# Neural-network predictions for possibly hypothetical materials (not calculations)

We ran ML-r2SCAN on intermetallic PtSnRh2 (#123) and found that its lowest-energy plasmon is 21.0 eV. When Zn5CdCu2Sn (P4/mmm) is calculated with ML-r2SCAN, the lowest-energy plasmon is 12.2 eV.